Estimates, from a fitted model

# ML-estimated highest phonon frequency [cm^-1]; ML-estimated volume per atom [Å³ per atom]; ML-estimated modulus of compression [GPa]; ML-estimated room-temperature thermal conductivity [W/(m K)]; ML-estimated modulus of rigidity [GPa]
BiHf$_{2}$I: 190 26 58 2.42 28
TlZn$_{3}$C (Pm$\bar{3}$m, No. 221): 370 16.0 84 11.8 39
Hg$_{2}$Cs$_{2}$K$_{2}$H$_{2}$I$_{4}$O (Pc, No. 7): 1100 35 12.0 0.324 5.7
C$_{0.75}$Te$_{0.25}$O: 2100 16.4 10.8 3.42 6.4
Ag$_{3}$CeC$_{3}$Cl$_{4}$O$_{4}$: 1500 19.5 22.9 0.85 9
TiCa$_{2}$PO$_{6}$: 980 11.1 135 2.82 80
PrBa$_{2}$AsS$_{6}$: 420 26 44.5 0.72 22
NbYb$_{3}$Na$_{2}$Ge$_{8}$C$_{2}$: 490 18.6 75 5.2 40
K$_{2}$NaY$_{0.99}$Cr$_{0.01}$Cl$_{6}$ (Fm$\bar{3}$m, No. 225): 290 29 19.7 1.19 10
Cd$_{0.16}$Zn$_{0.84}$Se: 230 24 62 3.90 26
K$_{2}$BaC$_{2}$O$_{6}$: 1400 15.3 37.5 1.36 16
CoCsAsO$_{4}$F: 930 16.4 42.5 1.69 23
WSrBa$_{2}$Se$_{6}$: 290 30 38.7 0.58 16
CaMg0.91Co0.09SiO4: 980 12.4 111 2.87 52
RbCd$_{0.96}$Hg$_{0.04}$Cl$_{3}$: 260 27 26.2 0.83 13
K$_{2.85}$Na$_{0.15}$NbO$_{8}$: 860 15.2 33.7 1.22 16
PbS2 (Pa-3): 470 24 55 1.42 23
In$_{0.09}$Al$_{0.91}$N: 790 10.9 195 20.4 120
KH$_{8}$InN$_{4}$ (P4/n, No. 85): 3300 10.8 24.5 2.43 15
Mo$_{2}$K$_{2}$S$_{2}$O$_{11}$: 1100 15.2 25.9 1.85 14
Sr$_{2}$Fe$_{0.47}$Ni$_{0.5}$Te$_{0.846}$S$_{0.094}$O$_{6}$: 810 12.5 140 2.55 56
HgEu$_{2}$S$_{4}$: 310 24 67 1.49 22
BiPO$_{3}$ (P2$_{1}$/c, No. 14): 1100 15.0 48.6 1.99 27
Co$_{2}$Ba$_{2}$O$_{5}$: 660 14.8 102 2.09 43